Machine-learning estimates for materials that may not exist (not first-principles results).

- amorphous Sb24In5S71: ML-r²SCAN+rVV10 (remark: a learned potential made the glass) material density 3.6 g cm⁻³
- a-Te0.62W0.22Zr0.16Ox: ML-r²SCAN+rVV10 (remark: a learned potential made the glass) material density 5.7 g cm⁻³
- amorphous As20Ge37Se43: ML-r²SCAN+rVV10 (remark: a learned potential made the glass) material density 4.7 g cm⁻³
- a-Si-Al-B-O-N (cation ratio Si:Al:B = 59:22:19, N/(N+O) = 0.26): ML-r²SCAN+rVV10 (remark: a learned potential made the glass) material density 2.5 g cm⁻³
- Ca–Ti–Mo–W metallic glass (72 at.% Ca, 12 at.% Ti, 11 at.% Mo and 5 at.% W): ML-DFT-r2SCAN (remark: a learned potential made the glass) material density 2.5 g cm⁻³
- a-Zr–Ge–Te–Se (8 at.% Zr, 41 at.% Ge, 24 at.% Te and 27 at.% Se): ML-r²SCAN+rVV10 (remark: a learned potential made the glass) material density 5.1 g cm⁻³
- amorphous Al31Si24S24Ga21 oxide: ML-r²SCAN+rVV10 (remark: a learned potential made the glass) material density 2.9 g cm⁻³
- Fe–Ti–B metallic glass (78 at.% Fe, 6 at.% Ti and 16 at.% B): ML-DFT-r2SCAN (remark: a learned potential made the glass) material density 7.2 g cm⁻³